Surrogate-model predictions for possibly hypothetical materials (not first-principles results).

When SbYO3 (P21/c) is calculated with ML-DFT-HSE06, the predicted band gap including spin-orbit coupling is 3.84 eV. We ran ML-DFT-r2SCAN on TaZr6Se (Amm2) and found that its predicted band gap including spin-orbit coupling is 0.00 eV.